Estimates for ideal, clean interfaces

Li(110)/NiGe(011) (MnP structure)
functional: ML-predicted r2SCAN+rVV10
remark: this method has passed no lab check, and failed one on pairs that react
reversible work per unit area to separate the interface into two free surfaces: 2.28 J m-2

cubic LiGa(110) grown on tetragonal ZnSnSb2(110)
functional: ML-predicted r2SCAN+rVV10
remark: this method failed a lab check: work of separation
work per unit area to separate the interface into two free surfaces: 1.46 J m-2

hexagonal Pd2Si(11-21) grown on cubic Ta(110)
functional: ML-predicted r2SCAN+rVV10
work per unit area to separate the interface into two free surfaces: 4.1 J m-2

I41/amd Sn(100) on I41/amd ZrSiO4(100)
functional: ML-predicted r2SCAN+rVV10
remark: this method failed a lab check: work of separation
work per unit area to separate the interface into two free surfaces: 0.65 J m-2